Surrogate-model predictions

Pm-3n Nb3Pt(110) on Pm-3m Sr3BiN(110) by ML-estimated r2SCAN+rVV10 (remark: this method failed a lab check: work of separation) => ideal work of separation 2.8 J m-2
Ni3Sn4(001)/AlB2(10-12) by ML-estimated r2SCAN+rVV10 => ideal work of separation 2.2 J m-2
HfGe2(010)/HoTl(111) by ML-estimated r2SCAN+rVV10 => ideal work of separation 2.3 J m-2
LaS(100)/TaC(100) by ML-estimated r2SCAN+rVV10 => ideal work of separation 1.3 J m-2